InSe(0001) [P63/mmc] grown on Si(110), coincidence cell 2 / ML-r²SCAN+rVV10 with HSE06 band edges / valence band discontinuity ΔEv (positive if higher in InSe): 0.06 eV
Cmc21 Si2N2O(100) on Cmc21 Zn2PN3(100), fit 2 / ML-r²SCAN+rVV10 with HSE06 band edges / valence band discontinuity ΔEv (positive if higher in Si2N2O): -1.75 eV
Sr2NBr(10-14) grown on InGaAs2(112) [zincblende (110)] / ML-r²SCAN+rVV10 with HSE06 band edges / valence band discontinuity ΔEv (positive if higher in Sr2NBr): -0.67 eV
AgBr(100) grown on Ca2AsI(10-14) / ML-r²SCAN+rVV10 with HSE06 band edges / valence band discontinuity ΔEv (positive if higher in AgBr): -0.92 eV
AlO2H(100) grown on BaAgSb(11-20) / ML-r²SCAN+rVV10 with HSE06 band edges / valence band discontinuity ΔEv (positive if higher in AlO2H): -5.00 eV
tetragonal ZrO2(001) grown on Al5C3N(0001) / ML-r²SCAN+rVV10 with HSE06 band edges / valence band discontinuity ΔEv (positive if higher in ZrO2): -3.61 eV
trigonal SiO2(10-10) grown on SrCaGe(001) / ML-r²SCAN+rVV10 with HSE06 band edges / valence band discontinuity ΔEv (positive if higher in SiO2): -4.84 eV
Cs2GeF6(111) grown on GdGaO3(100) / ML-r²SCAN+rVV10 with HSE06 band edges (remark: 4f levels left out) / valence band discontinuity ΔEv (positive if higher in Cs2GeF6): -3.34 eV
MgGeN2(010) grown on MgAl2Se4(0001) / ML-r²SCAN+rVV10 with HSE06 band edges / valence band discontinuity ΔEv (positive if higher in MgGeN2): -0.93 eV
RbDyO2(0001) grown on As2Te3(100) / ML-r²SCAN+rVV10 with HSE06 band edges (remark: 4f levels left out) / valence band discontinuity ΔEv (positive if higher in RbDyO2): -0.11 eV
R-3m Ba3P2O8(0001) on P42/mnm SnO2(100) / ML-r²SCAN+rVV10 with HSE06 band edges / valence band discontinuity ΔEv (positive if higher in Ba3P2O8): 2.55 eV
P-6m2 GaSe(0001) on I4/mmm OsAl2(001) / ML-r²SCAN+rVV10 with HSE06 band edges / valence band discontinuity ΔEv (positive if higher in GaSe): -0.67 eV
SrSi6N8(010) grown on Cu3TaSe4(100) / ML-r²SCAN+rVV10 with HSE06 band edges / valence band discontinuity ΔEv (positive if higher in SrSi6N8): -0.82 eV
MgS(100) grown on hexagonal MoS2(0001) / ML-r²SCAN+rVV10 with HSE06 band edges / valence band discontinuity ΔEv (positive if higher in MgS): -0.26 eV
BiOBr(001) grown on hexagonal MoTe2(0001) / ML-r²SCAN+rVV10 with HSE06 band edges / valence band discontinuity ΔEv (positive if higher in BiOBr): -2.67 eV
AlInP2(100) [zincblende (110)] grown on Sn2S3(001) / ML-r²SCAN+rVV10 with HSE06 band edges / valence band discontinuity ΔEv (positive if higher in AlInP2): -0.14 eV
Sc2S3(001) grown on Cu2ZnSiTe4(110) / ML-r²SCAN+rVV10 with HSE06 band edges / valence band discontinuity ΔEv (positive if higher in Sc2S3): -1.02 eV
BaWO4(001) grown on RuTe2(100) / ML-r²SCAN+rVV10 with HSE06 band edges / valence band discontinuity ΔEv (positive if higher in BaWO4): -2.90 eV
P-43m Cu3VS4(100) on I4/mmm Sr4As2O(001) / ML-r²SCAN+rVV10 with HSE06 band edges / valence band discontinuity ΔEv (positive if higher in Cu3VS4): -1.36 eV
Y2S3(10-1) grown on tetragonal GeO2(100) / ML-r²SCAN+rVV10 with HSE06 band edges / valence band discontinuity ΔEv (positive if higher in Y2S3): 3.03 eV
Pbcn CaB2O4(001) on F-43m InP(100) / ML-r²SCAN+rVV10 with HSE06 band edges / valence band discontinuity ΔEv (positive if higher in CaB2O4): -3.23 eV
BaSnF6(01-12) grown on Si2CN4(100) / ML-r²SCAN+rVV10 with HSE06 band edges / valence band discontinuity ΔEv (positive if higher in BaSnF6): -3.75 eV
CuAlS2(103) grown on Ta3N5(110) / ML-r²SCAN+rVV10 with HSE06 band edges / valence band discontinuity ΔEv (positive if higher in CuAlS2): 0.91 eV
GaP(110) grown on RuIn3(101) / ML-r²SCAN+rVV10 with HSE06 band edges / valence band discontinuity ΔEv (positive if higher in GaP): -0.57 eV
tetragonal GeO2(100) grown on BaSiF6(10-10) / ML-r²SCAN+rVV10 with HSE06 band edges / valence band discontinuity ΔEv (positive if higher in GeO2): 1.61 eV
SrS(100) grown on Bi2GeO5(110), coincidence cell 2 / ML-r²SCAN+rVV10 with HSE06 band edges / valence band discontinuity ΔEv (positive if higher in SrS): 1.24 eV
Cs2S(100) grown on NaInS2(10-14) / ML-r²SCAN+rVV10 with HSE06 band edges / valence band discontinuity ΔEv (positive if higher in Cs2S): 1.50 eV
ZnTe(110) grown on AlInN2(100) [wurtzite (11-20)] / ML-r²SCAN+rVV10 with HSE06 band edges / valence band discontinuity ΔEv (positive if higher in ZnTe): 1.07 eV
BaMgF4(010) grown on CuAlSe2(110) / ML-r²SCAN+rVV10 with HSE06 band edges / valence band discontinuity ΔEv (positive if higher in BaMgF4): -5.56 eV
P63mc ZnS(0001)B [4H polytype] on Fm-3m BaTe(100) / ML-r²SCAN+rVV10 with HSE06 band edges / valence band discontinuity ΔEv (positive if higher in ZnS): -0.99 eV
KCl(100) grown on KNdS2(10-14) / ML-r²SCAN+rVV10 with HSE06 band edges (remark: 4f levels left out) / valence band discontinuity ΔEv (positive if higher in KCl): -2.36 eV
tetragonal BaTiO3(100) grown on AlAs(110), coincidence cell 2 / ML-r²SCAN+rVV10 with HSE06 band edges / valence band discontinuity ΔEv (positive if higher in BaTiO3): -2.52 eV